- non-crystalline 59La2O3-22Ta2O5-19Nb2O5 (mol%): ML-r²SCAN+rVV10 (remark: a learned potential made the glass) mean coordination of the cations 6.7
- non-crystalline 68TeO2-32ZrO2 (mol%): ML-r²SCAN+rVV10 (remark: a learned potential made the glass) mean coordination of the cations 4.7
- amorphous Sn54Hf46 oxide: ML-r²SCAN+rVV10 (remark: a learned potential made the glass) mean coordination of the cations 6.1
- non-crystalline 87.6SiO2-9Bi2O3-3.4B2O3 (mol%): ML-r²SCAN+rVV10 (remark: a learned potential made the glass) mean coordination of the cations 4.0
- amorphous Si51K29P10Na10 oxide: ML-r²SCAN+rVV10 (remark: a learned potential made the glass) mean coordination of the cations 4.9
- amorphous Ta58Ge34Nb8 oxide: ML-r²SCAN+rVV10 (remark: a learned potential made the glass) mean coordination of the cations 5.1
- non-crystalline Zr0.91La0.09O1.521N0.29: ML-r²SCAN+rVV10 (remark: a learned potential made the glass) mean coordination of the cations 6.4
- non-crystalline Al0.75Sc0.21Zr0.04O0.402N0.746: ML-r²SCAN+rVV10 (remark: a learned potential made the glass) mean coordination of the cations 4.4
- non-crystalline B0.89Zr0.11O1.291N0.176: ML-r²SCAN+rVV10 (remark: a learned potential made the glass) mean coordination of the cations 3.5
- non-crystalline Zr0.33Hf0.27La0.23Si0.17O0.284N1.067: ML-r²SCAN+rVV10 (remark: a learned potential made the glass) mean coordination of the cations 5.5
- amorphous Zr42Ti35Hf23 oxide: ML-r²SCAN+rVV10 (remark: a learned potential made the glass) mean coordination of the cations 6.3
- amorphous N64Sc21Hf15 oxide: ML-r²SCAN+rVV10 (remark: a learned potential made the glass) mean coordination of the cations 4.8
- non-crystalline 61.1ZnO-18.9SnO2-14.7WO3-5.3Al2O3 (mol%): ML-r²SCAN+rVV10 (remark: a learned potential made the glass) mean coordination of the cations 4.8
- non-crystalline Si0.65P0.35O1.502N0.449: ML-r²SCAN+rVV10 (remark: a learned potential made the glass) mean coordination of the cations 4.0
- non-crystalline 54TiO2-46ZnO (mol%): ML-r²SCAN+rVV10 (remark: a learned potential made the glass) mean coordination of the cations 5.1
- non-crystalline 76Ta2O5-14Al2O3-10B2O3 (mol%): ML-r²SCAN+rVV10 (remark: a learned potential made the glass) mean coordination of the cations 5.2
- non-crystalline 66.7SiO2-22.2ZrO2-7.2Nb2O5-3.9Sc2O3 (mol%): ML-r²SCAN+rVV10 (remark: a learned potential made the glass) mean coordination of the cations 4.6
- non-crystalline 50.4In2O3-49.6WO3 (mol%): ML-r²SCAN+rVV10 (remark: a learned potential made the glass) mean coordination of the cations 5.6
- amorphous Si44Nb45Al7Hf4 oxide: ML-r²SCAN+rVV10 (remark: a learned potential made the glass) mean coordination of the cations 4.7
- non-crystalline 36.1Ta2O5-63.9CaO (mol%): ML-r²SCAN+rVV10 (remark: a learned potential made the glass) mean coordination of the cations 6.1
- amorphous La63Ga37 oxide: ML-r²SCAN+rVV10 (remark: a learned potential made the glass) mean coordination of the cations 5.8
- non-crystalline 70.5ZnO-13.6In2O3-15.9MgO (mol%): ML-r²SCAN+rVV10 (remark: a learned potential made the glass) mean coordination of the cations 4.5
- non-crystalline 88Ga2O3-12Y2O3 (mol%): ML-r²SCAN+rVV10 (remark: a learned potential made the glass) mean coordination of the cations 4.8
- amorphous Hf67Al16Ti12La5 oxide: ML-r²SCAN+rVV10 (remark: a learned potential made the glass) mean coordination of the cations 6.1
- amorphous Ta58Al25Te17 oxide: ML-r²SCAN+rVV10 (remark: a learned potential made the glass) mean coordination of the cations 5.0
- non-crystalline 59HfO2-32TiO2-9SiO2 (mol%): ML-r²SCAN+rVV10 (remark: a learned potential made the glass) mean coordination of the cations 5.9
- non-crystalline 32.5Y2O3-39.7TiO2-27.8ZrO2 (mol%): ML-r²SCAN+rVV10 (remark: a learned potential made the glass) mean coordination of the cations 6.3
- amorphous Zn47Si31W11Sn11 oxide: ML-r²SCAN+rVV10 (remark: a learned potential made the glass) mean coordination of the cations 4.5
- amorphous Ba93La4Cu3 oxide: ML-r²SCAN+rVV10 (remark: a learned potential made the glass) mean coordination of the cations 5.4
- non-crystalline 40.2Al2O3-27.3TiO2-11.4La2O3-21.2ZrO2 (mol%): ML-r²SCAN+rVV10 (remark: a learned potential made the glass) mean coordination of the cations 5.4
- amorphous Bi64Co32Ge4 oxide: ML-r²SCAN+rVV10 (remark: a learned potential made the glass) mean coordination of the cations 4.9
- non-crystalline 84SiO2-6.4B2O3-9.6ZrO2 (mol%): ML-r²SCAN+rVV10 (remark: a learned potential made the glass) mean coordination of the cations 4.0